Values estimated by a neural network for materials that may not exist:

cubic Ba2MgSO6 (space group Fm-3m), calculated at 300 K by ML-r²SCAN → ρc_v 2.57 MJ/(m³ K)
monoclinic Mg2PdSc6 (space group C2/m) by ML-r²SCAN → free-carrier plasma energy without interband screening 2.11 eV
orthorhombic SmTiO3 (space group Pnma), calculated at 300 K by ML-r²SCAN+U → ρc_v 2.76 MJ/(m³ K)
Lu2Al2SiGePd4 (space group P4/mbm) by ML-r²SCAN → second-order elastic constant C13 113 GPa
Mg3Be4CO2N2 (space group Pmm2) by ML-r²SCAN → DFT+SOC formation energy -1.60 eV atom⁻¹
monoclinic LaB3O6 (lanthanum metaborate) (space group C2/c), chlorine-for-oxygen substitution, under the most favorable growth conditions for the defect by ML-r²SCAN with HSE06 band edges (remark: further charges may be stable) → charge-state 0 formation energy (EF at the VB maximum) 3.74 eV
Fr2KCa2Br7 (space group I4/mmm) by ML-r²SCAN+rVV10 → estimated minimum direct energy gap 4.83 eV
monoclinic AlIn17Ga21Sn (space group P2/m) by ML-r²SCAN → imaginary dielectric function ε2(633 nm) 25.4
tetragonal Sr3Ni3Sc4O12 (space group I4/mcm) by ML-r²SCAN → F_vib(200 K) 47.7 meV per atom
monoclinic Fe8BAs2 (space group C2/m) by ML-r²SCAN → interband contribution to ε2 at 5 eV 7.70
tetragonal FeIrPd (space group P4/nmm) by ML-r²SCAN → largest intraband plasma frequency 5.25 eV
Cr4Co3SnC2 (space group Cm) by ML-r²SCAN → mean atomic volume 11.4 Å3/atom
monoclinic C3H4N2O2 (131) surface (space group C2/c) by ML-r²SCAN+rVV10 → estimated energy gap at the surface 4.05 eV
tetragonal Mg3CdSe4 (space group P-4m2) by ML-HSE → refractive index 2.15
rhombohedral Ti2SnCo (space group R3m) by ML-r²SCAN → lowest plasmon energy ħω_pl 15.9 eV
KCoPt2O6 (space group P-31m) by ML-r²SCAN+U shifted to the HSE06 gap → photon energy hν at the 1 per micron onset of direct absorption 3.42 eV